Estimates, from a fitted model

ML-estimated transverse sound velocity [km/s]:
Cu2.96K0.04SbSe4: 1.97
Ni4Sb6.4Sn5.6: 2.42
V2GaC: 4.26
Au20Ni2Eu: 1.27
NaGaS2: 2.21
B4C0.98N0.02: 8.9
V4MnGe2: 3.54
TiFeSb: 2.89